1. two-layer CaPSe$_{3}$ slab: ML-r²SCAN+rVV10 (remark: this method failed a lab check) work of separation 0.215 J/m²
2. two-layer RhBr$_{3}$ slab: ML-r²SCAN+rVV10 (remark: this method failed a lab check) work of separation 0.227 J/m²
3. two-layer CrBr$_{3}$ slab: ML-r²SCAN+rVV10 (remark: this method failed a lab check) work of separation 0.202 J/m²
4. two-layer Hg$_{3}$AsSe$_{4}$I slab: ML-r²SCAN+rVV10 (remark: this method failed a lab check) work of separation 0.314 J/m²